Predictions of a model fitted to DFT (not first-principles results)

| Crystal | Space group | Case | Theory | Remark | Result |
|---|---|---|---|---|---|
| Ba3InO4F | P21/m, #11 | - | ML-r2SCAN | without LO-TO splitting | highest phonon wavenumber at q = 0 (without LO–TO splitting) 599 cm-1 |
| CsGdMgS3 | Cmcm, #63 | (010) facet | ML-r2SCAN+rVV10 | - | ionisation energy 3.66 eV |
| Sc10C3Bi4 | I4/mmm, #139 | - | ML-r2SCAN | - | predicted Eg 0.00 eV |
| Hf4Fe7P6 | Im-3m, #229 | - | ML-r2SCAN | - | formation enthalpy -0.74 eV atom⁻¹ |
| (In2O3)0.6(Al2O3)0.3(Ga2O3)0.1 glass | - | - | ML-r2SCAN+rVV10 | a learned potential made the glass | gravimetric density 5.75 g/cm3 |
| AlGaN2 (10-10)/Sc5Si3 interface | - | - | ML-r2SCAN with HSE06 band edges | this method failed a lab check | electron barrier height 1.53 eV |
| SnCl4·8H2O | C2/c, #15 | - | ML-r2SCAN+rVV10 | - | electron effective mass 0.94 mₑ |
| amorphous B2Si2O7/ML WSe2 | - | - | ML-r2SCAN with hybrid band edges | a learned potential made the glass; this method failed a lab check | conduction-band offset ΔEc (barrier for electrons) 2.74 eV |
| crystalline NbTaN2 on top of amorphous ZrO2 | - | - | ML-r2SCAN | a learned potential made the glass; this method failed a lab check | effective work function (EWF) 3.89 eV |
| Ti26C27 | Fm-3m, #225 | - | ML-r2SCAN | - | formation enthalpy -0.92 eV atom⁻¹ |
| (ZrO2)0.384(ZnO)0.271(Ga2O3)0.13(SiO2)0.215 glass | - | - | ML-r2SCAN with HSE06's shift | a learned potential made the glass; this method failed a lab check | predicted E_Tauc 4.96 eV |
| Ca2BiO2(AsO4) | Cmc21, #36 | - | ML-HSE06 | - | ε∞ 3.41 |
| Mg(IO3)F | P212121, #19 | - | ML-HSE06 | - | ε∞ 2.98 |
| (Ta2O5)0.676(Y2O3)0.229(TiO2)0.095 glass | - | - | ML-r2SCAN+rVV10 | a learned potential made the glass | formation energy per atom -3.25 eV atom⁻¹ |
| YWIrAl2 | I-4m2 | - | ML-r2SCAN | - | plasma energy ħω_p 3.50 eV |
| TaNbGeSb2P | P21/c, #14 | (010) facet | ML-r2SCAN | - | γ_surf 1.13 J/m2 |
| Ru2MnGa | Fm-3m | (111) surface | ML-r2SCAN | - | workfunction 4.48 eV |
| Cu2HgSiTe4 (110)/SrSnO3 (010) | - | - | ML-r2SCAN+rVV10 with HSE06 band edges | - | valence-band edge of the film above that of the substrate 2.47 eV |
| LaBi2Al2 | P4/nmm, #129 | (110) facet | ML-r2SCAN | - | workfunction 3.71 eV |
| Zr2TiO6 | I41/amd, #141 | (310) facet | ML-r2SCAN | - | ionisation energy 7.18 eV |
| Ti14Te35Se51 glass | - | - | ML-r2SCAN with HSE06's shift | a learned potential made the glass; this method failed a lab check | predicted E_Tauc 0.91 eV |
| Rb2CS3 | C2/c, #15 | (20-1) facet | ML-r2SCAN+rVV10 | - | γ_surf 0.25 J/m2 |
| AlGaAs (Al fraction 0.4375)/GaAs on InP(001) | - | - | ML-HSE06 + SOC | this method failed a lab check | conduction-band edge of the second layer above that of the first layer -0.41 eV |
| Sr3Be2IrO6 | C2/m, #12 | - | ML-r2SCAN | - | G 55 GPa |